# Neural-network predictions for materials that may not exist

We ran ML-DFT (r2SCAN) on AuNi2S4 (Fd-3m) and found that its universal anisotropy index is 0.39.
We ran ML-DFT (r2SCAN) on BaAl2Sb2O7 (R32, #155) and found that its universal anisotropy index is 1.40.
We ran ML-DFT (r2SCAN) on NiCuSi2 (P21/m, #11) and found that its universal anisotropy index is 1.69.
We ran ML-DFT (r2SCAN) on Y3Ni2In3 (P-62m, #189) and found that its universal anisotropy index is 0.63.
We ran ML-r2SCAN+rVV10 on Fr6SnH8 (R-3, #148) and found that its universal anisotropy index is 0.66.
When Mg3Pt2Pd (P4/mmm) is calculated with ML-DFT (r2SCAN), the universal anisotropy index is 0.90.
We ran ML-DFT (r2SCAN) on Sr2LaRu9 (R-3m, #166) and found that its universal anisotropy index is 1.04.
We ran ML-DFT (r2SCAN) on Cu4ZrCl10 (I4/m, #87) and found that its universal anisotropy index is 1.60.
When Cr5ZnGa2 (I4/mmm, #139) is calculated with ML-DFT (r2SCAN), the universal anisotropy index is 0.59.
When C6H6GdNO8S (P-1) is calculated with ML-r2SCAN+rVV10, the universal anisotropy index is 3.4.
When Ag4TiF10 (I4/m, #87) is calculated with ML-DFT (r2SCAN), the universal anisotropy index is 2.14.
When Y2ScAg (Amm2, #38) is calculated with ML-DFT (r2SCAN), the universal anisotropy index is 0.46.
When Li2U2O7 (P21/c, #14) is calculated with ML-DFT (r2SCAN), the universal anisotropy index is 1.33.
We ran ML-r2SCAN+rVV10 on BaP4 (P21/c) and found that its universal anisotropy index is 1.01.
We ran ML-DFT (r2SCAN) on ZrNi2B2 (Cmc21) and found that its universal anisotropy index is 0.203.
When La6NiGa2 (P-62m) is calculated with ML-DFT (r2SCAN), the universal anisotropy index is 0.32.